Approximate values from a learned model for known or invented materials:

We ran ML-r2SCAN meta-GGA on Sc6Au2CO in Fm-3m and found that its energy of formation is -1.25 eV per atom. We ran ML-r2SCAN+rVV10 on SrLa2Bi2 in P4/mbm and found that its energy of formation is -1.06 eV per atom. When CsBe5Hf6AsTe6 in P-62m is calculated with ML-r2SCAN+rVV10, the energy of formation is -0.76 eV per atom. When AlFe20Co2Rh in Pm is calculated with ML-r2SCAN meta-GGA, the energy of formation is -0.07 eV per atom. When Co2(AsO4)Cl in P21/m is calculated with ML-r2SCAN+U, the energy of formation is -1.37 eV per atom. When Ni3Pt2Cu3 in R-3m is calculated with ML-r2SCAN meta-GGA, the energy of formation is -0.06 eV per atom. We ran ML-r2SCAN+rVV10 on Tl2F3 in P21/c and found that its energy of formation is -2.04 eV per atom. We ran ML-r2SCAN+U+rVV10 on CrCu8Pd2PtO12 in C2/m and found that its energy of formation is -0.86 eV per atom. When ThMgAl5Cu4Pd5 in Imm2 is calculated with ML-r2SCAN meta-GGA, the energy of formation is -0.61 eV per atom. We ran ML-r2SCAN meta-GGA on Mg2ZnIn4Ga2Ge3N12 in C2/c and found that its energy of formation is -0.36 eV per atom. When HfNiBe4 in C2/m is calculated with ML-r2SCAN meta-GGA, the energy of formation is -0.28 eV per atom. We ran ML-r2SCAN meta-GGA on Nb6GeTe in Cmcm and found that its energy of formation is -0.26 eV per atom. When Heusler AlTaNi2 is calculated with ML-r2SCAN meta-GGA, the energy of formation is -0.43 eV per atom. We ran ML-r2SCAN+rVV10 on K3Tl3P2S8 in P-1 and found that its energy of formation is -0.86 eV per atom. We ran ML-r2SCAN meta-GGA on Sr3Cu4Ni6As14 in I4/mmm and found that its energy of formation is -0.43 eV per atom. We ran ML-r2SCAN+rVV10 on CsSnTe2 in C2/m and found that its energy of formation is -0.69 eV per atom.